# A fitted model's guesses

## ordered Ba₀.₂₅Sr₀.₇₅MnO₃ [P3̄m1, no. 164]
ML-r2SCAN+U results
DOS effective mass m*_DOS (holes): 3.32 m₀

## K4Na3LiBr8 [C2/c]
ML-r2SCAN+rVV10 results
DOS effective mass m*_DOS (holes): 5.7 m₀

## Sr2IrTaO6 [Fm-3m]
ML-DFT-r2SCAN results
DOS effective mass m*_DOS (holes): 9.6 m₀

## C18H12Ge4O4 [P-1]
ML-r2SCAN+rVV10 results
DOS effective mass m*_DOS (holes): 6.4 m₀

## BCa₄O₈S₅V₅ [P2₁2₁2, no. 18]
ML-r2SCAN+U results
DOS effective mass m*_DOS (holes): 6.3 m₀

## Br₆Ca₂KTl [P3m1, no. 156]
ML-r2SCAN+rVV10 results
DOS effective mass m*_DOS (holes): 6.2 m₀

## O₅TiZn₃ [Pc, no. 7]
ML-DFT-r2SCAN results
DOS effective mass m*_DOS (holes): 4.0 m₀

## scandium sesquisulfide (Sc₂S₃) [C2/c, no. 15]
ML-r2SCAN+rVV10 results
DOS effective mass m*_DOS (holes): 0.91 m₀

## CaSb₂Sr₂ [P2₁/c, no. 14]
ML-r2SCAN+rVV10 results
DOS effective mass m*_DOS (holes): 2.47 m₀

## CeNa₂O₄P [P2/m, no. 10]
ML-r2SCAN+U results
DOS effective mass m*_DOS (holes): 17.8 m₀

## GaInIrO₆ [P3̄1c, no. 163]
ML-DFT-r2SCAN results
DOS effective mass m*_DOS (holes): 4.9 m₀

## C20F19LaO4S [P1]
ML-r2SCAN+rVV10 results
DOS effective mass m*_DOS (holes): 10.7 m₀

## Bi6Sn3WO18 [P1]
ML-DFT-r2SCAN results
DOS effective mass m*_DOS (holes): 7.8 m₀

## Sn2Bi2At2S3O [P-1]
ML-DFT-r2SCAN results
DOS effective mass m*_DOS (holes): 1.39 m₀

## AgBiS₃Sr [Cc, no. 9]
ML-r2SCAN+rVV10 results
DOS effective mass m*_DOS (holes): 1.51 m₀

## Tl6PbWS13 [P1]
ML-r2SCAN+rVV10 results
DOS effective mass m*_DOS (holes): 3.68 m₀

## F₆LuMn [I4/mmm, no. 139]
ML-r2SCAN+U results
DOS effective mass m*_DOS (holes): 4.0 m₀

## Yb2Cu3(TeO3)4Cl4 [P-1]
ML-r2SCAN+U+rVV10 results
DOS effective mass m*_DOS (holes): 6.0 m₀

## C2H2Cl2N2PbS2 [P212121]
ML-r2SCAN+rVV10 results
DOS effective mass m*_DOS (holes): 4.6 m₀

## Ga₂Se₆Sn₃ [R3, no. 146]
ML-r2SCAN+rVV10 results
DOS effective mass m*_DOS (holes): 1.68 m₀

## Rh₂S₆SiZn [Cm, no. 8]
ML-r2SCAN+rVV10 results
DOS effective mass m*_DOS (holes): 3.00 m₀

## AlCs₆Sb₃ [P2₁/m, no. 11]
ML-r2SCAN+rVV10 results
DOS effective mass m*_DOS (holes): 2.65 m₀

## IKO₈P₂ [C2/m, no. 12]
ML-DFT-r2SCAN results
DOS effective mass m*_DOS (holes): 7.0 m₀

## AsCsO₆U [P2₁/c, no. 14]
ML-DFT-r2SCAN results
DOS effective mass m*_DOS (holes): 7.9 m₀

## Ca6F5Cl7 [Amm2]
ML-r2SCAN+rVV10 results
DOS effective mass m*_DOS (holes): 4.4 m₀

## C₄₀H₃₂F₂O₂ [C2, no. 5]
ML-r2SCAN+rVV10 results
DOS effective mass m*_DOS (holes): 7.8 m₀

## As₄Bi₄Ga₂Na₆Sn₃ [C2, no. 5]
ML-r2SCAN+rVV10 results
DOS effective mass m*_DOS (holes): 0.91 m₀

## Sr5OSe4 [I4]
ML-r2SCAN+rVV10 results
DOS effective mass m*_DOS (holes): 1.86 m₀

## Rb2BiSSe [Imm2]
ML-r2SCAN+rVV10 results
DOS effective mass m*_DOS (holes): 3.29 m₀

## Br₄H₁₀N₂O₁₅ [P1̄, no. 2]
ML-r2SCAN+rVV10 results
DOS effective mass m*_DOS (holes): 9.8 m₀

## LiNbS₃ [P1̄, no. 2]
ML-r2SCAN+rVV10 results
DOS effective mass m*_DOS (holes): 2.10 m₀

## SrCaTe4 [P4/nbm]
ML-r2SCAN+rVV10 results
DOS effective mass m*_DOS (holes): 0.65 m₀